Approximate values from a learned model for real and hypothetical materials (not simulated directly):

Zr5Ti7O24 (Pc), terbium incorporated on the titanium sublattice; an ML model of the study of a defect (r2SCAN, against HSE06's band edges, with one trapped carrier's self-interaction removed) (remark: further charges may be stable); ΔHf of the defect at EF = E_VBM + Eg/2 in its most favorable growth limit 1.22 eV
GaNi₃Cu₂(1 1 0) slab (Cmmm); ML-DFT-r2SCAN; meta-GGA (r2SCAN) adsorption energy for *N -0.02 eV
Ba₅P₂OSe (P2₁/c); ML-r2SCAN+rVV10; effective mass of holes 1.43 mₑ
HoAsO4 (I41/amd); ML-DFT-r2SCAN; bulk modulus B 148 GPa
SrNi₇C₃₂O₃₂(11-20) slab (R3); ML-DFT-r2SCAN; ionization energy 6.17 eV
Sc₁₂Ta₃Nb₃N₁₇ (Cm); ML-DFT-PBEsol; intrinsic resistivity at 300 K 36.8 uOhm cm
TlAcP2Se6 (P21); ML-DFT-r2SCAN; isotopically pure average lattice thermal conductivity at room temperature (r2SCAN, BTE) 0.52 W/(m K)
Hf3Zr4CaN8 (R-3m); ML-DFT-r2SCAN; Drude plasma energy ħΩ_p 6.40 eV